Predictions of a model fitted to DFT for possibly hypothetical materials

We ran ML-HSE on the (010) surface of Cu2MgSiSe4 [Pmn21] (from the bulk band edges) and found that its ionization energy is 5.62 eV.
We ran ML-GGA-PBEsol on ScB4 [Pnnm] and found that its phonon-limited resistivity at 300 K is 26.3 μΩ cm.
When the Ru5Si3 (100) [Pbam]/BaMg2Sb2 (0001) [P-3m1] contact is calculated with ML-r2SCAN+rVV10 with HSE06 band edges (remark: this method failed a lab check), the electron barrier is 0.48 eV.
When the neutral point defect V_Nb in NbFe4Al3 [P4/mmm] (Nb-rich limit) is calculated with ML-r²SCAN, the defect formation energy is 2.24 eV.